Estimates for ideal, clean interfaces

estimated r²SCAN+rVV10 gives Pt(111) [Fm-3m] covered by ZrRh3(111) [Pm-3m] a work of interfacial separation of 5.08 J/m2.

estimated r²SCAN+rVV10 predicts that SiO2(10-10) [P3221] covered by NbGa3(112) [I4/mmm] (remark: this method failed a lab check: work of separation) has a work of interfacial separation of 2.39 J/m2.